These calculated values have been blurred a little, so none is exact.

At the approximate HSE06 level, the maximum E$_{saddle}$ among steps that move the dopant for the selenium–vacancy pair moving on the silicon sublattice in 4H-carborundum (q=+1, unpaired electrons: 1) is 5.9 eV.
The approximate PBE0 data give the association energy (positive means attraction) for N$_\text{O}$ (q = +3) + Sc$_\text{Zr}$ (q = -1) ⇌ (N$_\text{O}$-Sc$_\text{Zr}$) (q = +2) for oxygen-site nitrogen neighboring zirconium-site scandium in monoclinic zirconium oxide (P2$_1$/c, #14) (remark: the host may rearrange around N_O(+3)) as 1.09 eV.
The entry for a gallium antisite on the zinc site neighboring indium-site tungsten in InGaZnO$_4$ (indium gallium zinc oxide) (P2/m, #10, alloy in an ordered configuration) (remark: Ga_Zn–W_In(+4) may not be converged) records the approximate HSE06 transition level (4+/3+) below E$_c$ as about 1.1 eV.
Approximate HSE06 puts the association energy (positive means attraction) for neutral defects for oxygen-site nitrogen neighboring oxygen-site sulfur in beta-gallia at -0.5 eV.
Next is a substitutional boron atom neighboring a substitutional magnesium atom in diamond (carbon), where approximate HSE06 puts the association energy (positive means attraction) for neutral defects at 2.41 eV.
For Be in place of Al or Ga at the interface of Al0.25Ga0.75N on GaN(0001) (2.85×10¹⁴ per cm²), we find the approximate r²SCAN impurity segregation energy (interface minus bulk GaN) to be 0.02 eV.
For the ideal work of separation with unrelaxed surfaces for crystalline NbVC$_2$ on top of a-Al$_2$O$_3$, interfacial oxygen 2 nm⁻² (remark: a learned potential made the glass), the approximate r²SCAN value is 1.9 J m-2.
Evaluating the energy for P-site substitution in the In$_{0.5}$Al$_{0.5}$P interior with respect to the main interfacial site for Sb incorporated on the P sublattice at the In$_{0.5}$Al$_{0.5}$P-on-In$_{0.5}$Ga$_{0.5}$P(001) interface (1.55×10¹⁴/cm²) with approximate r²SCAN gives 0.20 eV.
Approximate r²SCAN energy for In-site substitution in the In$_{0.5}$Ga$_{0.5}$As interior with respect to the main interfacial site for Sn_Al, Sn_Ga or Sn_In at the In$_{0.5}$Al$_{0.5}$As/In$_{0.5}$Ga$_{0.5}$As(001) interface (1.44×10¹⁴/cm²): 0.0 eV.
Turning to the Al-on-Ge defect in atomic layer 5 (site 3, next to 1 Ge and 3 Si atoms) of the Si$_{0.5}$Ge$_{0.5}$/amorphous Ti$_{0.33}$(Si,Ge)0.67 junction, sample 4, the approximate HSE06 with spin–orbit coupling energy change on segregation from the bulk amounts to -0.66 eV.
Within the approximate r2SCAN+rVV10 approximation, the interfacial work of separation for tetragonal WO$_3$ (001) covered by rhombohedral Bi$_2$Te$_2$Se (0001) takes the value 0.2 J m-2.
Evaluating the association energy (positive means attraction) for Ca$_\text{Hf}$ (q = 0) + Lu$_\text{Hf}$ (q = -1) ⇌ (Ca$_\text{Hf}$-Lu$_\text{Hf}$) (q = -1) for hafnium-site calcium neighboring hafnium-site lutetium in monoclinic hafnium dioxide (P2$_1$/c, #14) (remark: the host may rearrange around Ca_Hf–Lu_Hf(-1); the host may rearrange around Ca_Hf(0)) with approximate HSE06 gives 0.0 eV.
The approximate HSE06 functional places the migration energy barrier along the [1 0 0] direction for the carbon–vacancy pair moving on the oxygen sublattice in zircon-type hafnium orthosilicate (q=0) (remark: In r2SCAN a form with the empty site further from the guest, or the host further rearranged, lies up to 0.8 eV below the lowest compact form) at 1.60 eV.
For hafnium-site aluminum neighboring hafnium-site titanium in ordered Hf$_{0.5}$Zr$_{0.5}$O$_2$ (Pc, #7, alloy in an ordered configuration) (remark: Al_Hf–Ti_Hf can rearrange into a lower defect), the approximate HSE06 association energy (positive means attraction) for neutral defects is -0.04 eV.
